crystal; space group; case; functional; remark; transition level above valence band (+1/0) [eV]
B4CO4; Cmc21, #36; carbon antisite on the boron site; ML-hybrid DFT (HSE06); further charges may be stable; 3.83
Ac2CuO5Ra; Pc, #7; fluorine-on-oxygen substitution; ML-r2SCAN with HSE06 band edges; further charges may be stable; 2.33
Li2W2O7; P-1; Nb on W's site; ML-DD-RSH-CAM; further charges may be stable; 2.47
CuGaO3SSr2; P4/nmm, #129; silver-on-copper substitution; ML-r2SCAN+rVV10 with HSE06 band edges; further charges may be stable; 0.24
Ag6BaCa2S12W3; P21/c, #14; sulfur-site vacancy; ML-DD-RSH-CAM; further charges may be stable; 0.53
calcium sulphide; Fm-3m, #225; fluorine-on-sulfur substitution; ML-r2SCAN with HSE06 band edges; further charges may be stable; 3.37
Ag10O13Si4; P-1, #2; strontium-on-silver substitution; ML-r2SCAN with HSE06 band edges; further charges may be stable; 1.59
AgRbSe4; P212121, #19; fluorine-on-selenium substitution; ML-hybrid DFT (HSE06); further charges may be stable; 0.50
Ta2FePtSn2; I-42d; Al on Sn's site; ML-r2SCAN with HSE06 band edges; further charges may be stable; 0.13
As2PtSi3; P1, #1; oxygen-on-arsenic substitution; ML-hybrid DFT (HSE06); further charges may be stable; 0.43
Na2Se2SnTe; Cmc21, #36; hydrogen at an interstitial site; ML-hybrid DFT (HSE06); further charges may be stable; 1.34
GaIrLaO6; P-31c, #163; lanthanum-site vacancy; ML-r2SCAN with HSE06 band edges; further charges may be stable; 0.77